| compound | symmetry | system | functional | remark | result |
|---|---|---|---|---|---|
| ordered Hf₀.₅Ti₀.₅Se₂ | P1 | pair of Hf_Ti and Ti_Hf antisite defects, charge: 0 | ML-DFT-r2SCAN | - | formation energy of a close antisite pair -0.07 eV |
| a-Si₀.₈Ba₀.₂O₁.₄₇N₀.₂₂ | - | - | ML-r2SCAN+rVV10 | a learned potential made the glass | E_form -2.79 eV atom⁻¹ |
| Ac1 P5 | P2₁/m | P vacancy, optimal growth conditions for forming the defect | ML-r2SCAN with HSE06 band edges | further charges may be stable | formation energy for EF in the middle of the band gap 1.03 eV |
| BL VF₄ | - | - | ML-r2SCAN+rVV10 | this method failed a lab check | work of adhesion (Wad) 0.268 J m-2 |